Approximate values from a learned model for real and hypothetical materials (not simulated directly)

ML-DFT-r2SCAN gives the (0001) surface of VZr2C3 in P-3m1 an electron work function of 3.29 eV.
ML-DFT-r2SCAN predicts that a (102)-oriented Y3Mn4Al8Ni3 surface in P4_2/mcm has an electron work function of 3.88 eV.
ML-DFT-r2SCAN gives a (112)-oriented YTiIr2Al surface in I-4m2 an electron work function of 3.93 eV.
ML-DFT-r2SCAN predicts that a (114)-oriented R1 phase of Au3Zn surface has an electron work function of 4.93 eV.
ML-r2SCAN+rVV10 gives a (102)-oriented Nd2SbO2 surface in I4/mmm an electron work function of 3.42 eV.
ML-DFT-r2SCAN predicts that a (100)-oriented Ta6CdN surface in Pm-3 has an electron work function of 4.10 eV.
ML-r2SCAN+rVV10 gives a (001)-oriented Y3RuBi surface in P2_1/m an electron work function of 3.18 eV.
ML-DFT-r2SCAN gives a (321)-oriented Cu3Sb surface in I-43d an electron work function of 4.55 eV.
ML-DFT-r2SCAN gives a (0001)-oriented Ho2Ir2Pt surface in P6_3/mmc an electron work function of 2.96 eV.
ML-DFT-r2SCAN gives a (111)-oriented Mg3Ir5B2 surface in P4/mbm an electron work function of 4.35 eV.
ML-DFT-PBEsol gives a (100)-oriented Zr5Mn4 surface in Pnma an electron work function of 3.46 eV.
ML-DFT-PBEsol predicts that a (100)-oriented SrPtSnGe2 surface in I4mm has an electron work function of 3.92 eV.
ML-r2SCAN+rVV10 gives a (210)-oriented ordered Pd2In0.5Al0.5 surface in P4/nmm an electron work function of 4.63 eV.
ML-DFT-r2SCAN gives a (001)-oriented V12RhGa3 surface in Pmmm an electron work function of 4.19 eV.
ML-DFT-r2SCAN gives a (010)-oriented Ni4Au2Si7 surface in C2/m an electron work function of 4.91 eV.
ML-DFT-r2SCAN gives a (110)-oriented LaGe2 surface in C2/m an electron work function of 3.53 eV.